Au/C site exchange in Au$_2$CSe (space group P1, #1) (charge: 0) was studied in ML-r2SCAN, where its swap energy ΔE$_{swap}$ for two nearby atoms equals 3.19 eV.
Within ML-HSE06+D3, Al3In5Sb4Se5S6 (space group C2/c) is found to have an E$_{form}$ of -0.67 eV/atom.
orthorhombic Nd$_2$S$_3$ (101) on top of cubic BaSnO$_3$ (110) was studied in ML-r2SCAN+rVV10 with HSE06 band edges (remark: 4f levels left out), where its hole barrier from Nd$_2$S$_3$ into BaSnO$_3$ equals 2.18 eV.
Within ML-r2SCAN with HSE06 band edges, CaAu5 on Si(110) (remark: this method failed a lab check) is found to have a Φ$_{Bn}$ of 0.67 eV.
Th$_3$CrGe$_8$Rh$_{24}$ (space group Fm$\bar{3}$m, #225) was studied in ML-r2SCAN, where its compression modulus equals 211 GPa.
A Sb substitutional on Ge (Sb$_{Ge}$) in Ge$_7$Si$_{25}$ (space group P1, #1) was studied in ML-r2SCAN with HSE06 band edges (remark: further charges may be stable), where its charge-state transition level (+/0) referenced to the VBM equals 1.04 eV.
The (110) surface of Co2TlGa (space group Fm-3m) was studied in ML-RPBE, where its hydrogen adsorption energy calculated with the RPBE functional equals -0.43 eV.
LiLuSiO4 (space group Pnma) was studied in ML-r2SCAN, where its E$_{form}$ equals -3.25 eV/atom.
The (100) surface of Cs3Ni21Ag2Sr10 (space group Pmmm) was studied in an ML model of the study of adsorption in HSE06+D4 (starting from r2SCAN's structures), where its ΔE_S* (HSE06+D4) equals -2.35 eV.
an Al (111) contact to monolayer SnS was studied in ML-r2SCAN+rVV10 with HSE06 band edges (remark: this method failed a lab check), where its Φ$_{Bn}$ equals 0.84 eV.
amorphous Hf50La35Ta15 oxide was studied in ML-r2SCAN+rVV10 (remark: a learned potential made the glass), where its tensile modulus equals 110 GPa.
GeTaO(AsO4) (space group P-1) was studied in ML-HSE06, where its estimated band gap E$_g$ equals 3.38 eV.
Within ML-r2SCAN, Y$_2$Be$_2$SiO$_7$ (space group P2$_1$, #4) (at 300 K) is found to have a lattice thermal conductivity without isotope scattering of 5.5 W/mK.
the SiGe (Ge fraction 0.875)/Al$_{0.6875}$Ga$_{0.3125}$As$_{0.5625}$P$_{0.4375}$ interface grown on Si(001) was studied in ML-HSE06 + SOC (remark: this method failed a lab check), where its hole barrier from Si$_{0.125}$Ge$_{0.875}$ into Al$_{0.6875}$Ga$_{0.3125}$As$_{0.5625}$P$_{0.4375}$ equals 1.16 eV.
Fr$_6$Te$_2$S (space group I4/mmm, #139) was studied in ML-G0W0 with spin-orbit coupling, where its estimated band gap E$_g$ equals 2.55 eV.
Fm-3m Pd(110) on Fm-3m LiF(100) was studied in ML-r2SCAN+rVV10 with HSE06 band edges (remark: this method failed a lab check), where its Φ$_{Bn}$ equals 5.58 eV.